Learned estimates of DFT results for possibly hypothetical materials

- bilayer NbIrTe4: ML-r2SCAN+rVV10 (remark: this method failed a lab check) ideal work of separation 0.364 J/m2
- bilayer ThTe2Br2: ML-r2SCAN+rVV10 (remark: this method failed a lab check) ideal work of separation 0.229 J/m2
- MgMoTeO6 in bilayer form: ML-r2SCAN+rVV10 (remark: this method failed a lab check) ideal work of separation 0.513 J/m2
- LuTe3 in bilayer form: ML-r2SCAN+rVV10 (remark: this method failed a lab check) ideal work of separation 0.391 J/m2
- SiF4 in bilayer form: ML-r2SCAN+rVV10 (remark: this method failed a lab check) ideal work of separation 0.198 J/m2
- ZrTe in bilayer form: ML-r2SCAN+rVV10 (remark: this method failed a lab check) ideal work of separation 0.493 J/m2
- PdSbTe in bilayer form: ML-r2SCAN+rVV10 (remark: this method failed a lab check) ideal work of separation 0.566 J/m2
- Ni(SH)2 in bilayer form: ML-r2SCAN+rVV10 (remark: this method failed a lab check) ideal work of separation 0.445 J/m2
- CdCl2 in bilayer form: ML-r2SCAN+rVV10 (remark: this method failed a lab check) ideal work of separation 0.181 J/m2
- VCl3 in bilayer form: ML-r2SCAN+rVV10 (remark: this method failed a lab check) ideal work of separation 0.199 J/m2
- GaSiTe3 in bilayer form: ML-r2SCAN+rVV10 (remark: this method failed a lab check) ideal work of separation 0.271 J/m2
- bilayer TaBr2: ML-r2SCAN+rVV10 (remark: this method failed a lab check) ideal work of separation 0.244 J/m2
- SiNiTe in bilayer form: ML-r2SCAN+rVV10 (remark: this method failed a lab check) ideal work of separation 0.420 J/m2
- bilayer CrCuAs2S6: ML-r2SCAN+rVV10 (remark: this method failed a lab check) ideal work of separation 0.288 J/m2
- Nb2MoTe6 in bilayer form: ML-r2SCAN+rVV10 (remark: this method failed a lab check) ideal work of separation 0.370 J/m2
- Nb2PdTe4 in bilayer form: ML-r2SCAN+rVV10 (remark: this method failed a lab check) ideal work of separation 0.406 J/m2
- CuC2S2O6F6 in bilayer form: ML-r2SCAN+rVV10 (remark: this method failed a lab check) ideal work of separation 0.162 J/m2
- bilayer NbCoTe2: ML-r2SCAN+rVV10 (remark: this method failed a lab check) ideal work of separation 0.372 J/m2
- bilayer Mg2Al2Se5: ML-r2SCAN+rVV10 (remark: this method failed a lab check) ideal work of separation 0.239 J/m2
- NiS in bilayer form: ML-r2SCAN+rVV10 (remark: this method failed a lab check) ideal work of separation 0.454 J/m2
- bilayer Hf5P2Te4: ML-r2SCAN+rVV10 (remark: this method failed a lab check) ideal work of separation 0.379 J/m2
- VGeTe in bilayer form: ML-r2SCAN+rVV10 (remark: this method failed a lab check) ideal work of separation 0.385 J/m2
- TaSe2 in bilayer form: ML-r2SCAN+rVV10 (remark: this method failed a lab check) ideal work of separation 0.359 J/m2
- bilayer Zr5As2Te4: ML-r2SCAN+rVV10 (remark: this method failed a lab check) ideal work of separation 0.382 J/m2
- IrSe2 in bilayer form: ML-r2SCAN+rVV10 (remark: this method failed a lab check) ideal work of separation 0.612 J/m2
- LiSbO2 in bilayer form: ML-r2SCAN+rVV10 (remark: this method failed a lab check) ideal work of separation 0.275 J/m2
- SbS2 in bilayer form: ML-r2SCAN+rVV10 (remark: this method failed a lab check) ideal work of separation 0.318 J/m2
- CaPS3 in bilayer form: ML-r2SCAN+rVV10 (remark: this method failed a lab check) ideal work of separation 0.203 J/m2
- MgGa2Se4 in bilayer form: ML-r2SCAN+rVV10 (remark: this method failed a lab check) ideal work of separation 0.246 J/m2
- MoOCl2 in bilayer form: ML-r2SCAN+rVV10 (remark: this method failed a lab check) ideal work of separation 0.228 J/m2
- MgAl2Se4 in bilayer form: ML-r2SCAN+rVV10 (remark: this method failed a lab check) ideal work of separation 0.234 J/m2
- bilayer SiGa2S6: ML-r2SCAN+rVV10 (remark: this method failed a lab check) ideal work of separation 0.260 J/m2